## Ta5WCr6 (Cmmm, orthorhombic)
ML-r2SCAN meta-GGA results
plasma energy: 5.67 eV

## La2ZrTa2CdPt2 (P4/mbm)
ML-r2SCAN meta-GGA results
plasma energy: 3.33 eV